Ga₁₀Te₅Se₃S₂ (P-3m1, #164), neutral point defect V_Se, μ_Se at the Se-rich limit
functional: ML-r2SCAN+rVV10
ΔEf: 3.07 eV

a-Zr₂₉.₆Hf₆.₉O₄₄.₄N₁₉
functional: ML-r2SCAN+rVV10
remark: a learned potential made the glass
modulus of elasticity: 151 GPa

MgO6PdSm2 (P2_1/c), antisite Sm on the Pd sublattice
functional: ML-HSE
remark: further charges may be stable; 4f levels left out
acceptor ionization energy (−/0): 0.45 eV

ScZr₁₄Nb (Amm2, #38), (100) slab
functional: ML-r²SCAN
specific surface energy: 1.66 J/m2

Ac₂H₂TeS (P-3m1, #164), point defect Al_Te, optimal growth conditions for forming the defect
functional: ML-r2SCAN+rVV10 with HSE06 band edges
remark: further charges may be stable
formation energy (EF = Eg/2): 2.63 eV

SrAl2C2 (P-3m1), Pd on C's site, in the growth that favours it most
functional: ML-r2SCAN with HSE06 band edges
remark: further charges may be stable
formation energy (EF = Eg/2): 2.90 eV

hexagonal ScAl₃C₃(0001)/tetragonal Ca₄Sb₂O(001)
functional: ML-r2SCAN+rVV10 with HSE06 band edges
valence band lineup (film measured from the substrate): 0.66 eV

Hf-terminated SrHfO₃(010)–Rh(111) interface
functional: ML-r2SCAN+rVV10
remark: this method failed a lab check
reversible work per unit area to separate the interface into two free surfaces: 1.61 J/m2